AlGaN2 (000-1) with a MgPd overlayer by ML-r²SCAN with HSE06 band edges (remark: this method failed a lab check) -> n-type SBH 2.20 eV
GaN (0001) with an ErPt3 overlayer by ML-r²SCAN with HSE06 band edges (remark: this method failed a lab check; 4f levels left out) -> n-type SBH 1.32 eV